Estimates, from a fitted model

Columns: ML-estimated lattice contribution to the thermal conductivity [W/(m K)]; ML-estimated formation enthalpy [eV per atom]; ML-estimated melting point [K]
NdAs12Ru4: 3.73 -0.49 1536
Ni0.92S0.08CoAs: 3.19 -0.30 1219
Tl3SeH: 0.51 -0.12 522
SmOs2B: 8.2 -0.38 2179
Ce2CNi: 5.5 -0.41 1382
FeBi2Te (space group Im-3): 1.24 -0.09 822
NdNiBi2: 1.82 -0.62 1363
Fe2Se3: 3.32 -0.35 1050
NbRu2Ga: 6.4 -0.56 2087
BAs0.5P0.5: 324 -0.38 2122
NbSnSb: 4.03 -0.32 1595
ErNi0.5SbPd0.5: 3.82 -1.06 1705
Ta3TiS6: 7.6 -1.32 1912
Ce0.364Fe4La0.546Sb11.97: 1.37 -0.23 1223
Lu3Nb6Ga4Sn3: 4.86 -0.46 1755
CsZn4N3: 2.85 -0.11 1221
Ga0.1In0.9As (space group F-43m): 10.8 -0.29 1139
Dy0.98Ho0.02AgGe: 3.50 -0.69 1724
Pr2Ni12As7 (space group P-6): 2.61 -0.59 1443
CuGeS2: 4.56 -0.41 1014
Li4CdAs14: 2.19 -0.25 810
Eu0.96Fe3.88Os0.12Sb11.94: 1.58 -0.21 1163
Pb0.56Sn0.44Te: 1.71 -0.34 1107
CeCo1.6168Zn0.1032As2: 4.13 -0.83 1507
AgPSe3: 0.55 -0.18 713
ErNiCo: 5.7 -0.35 1324
MgTeAsO: 2.85 -1.24 1040
NiSnPt2: 3.07 -0.46 1513
ZrGe0.9Ir0.1P: 7.1 -1.05 1756
Li2AgP (space group Cmcm): 1.60 -0.53 1091
RbNiAs: 2.52 -0.41 1095
SnCu2S2 (space group P-3m1): 1.44 -0.37 998